These calculated values have been blurred a little, so none is exact

At the approximate HSE06 level, Sc on Hf's site next to Y on Hf's site in monoclinic HfO2 (P21/c) shows a ε(0/-2) − E_V of 0.87 eV.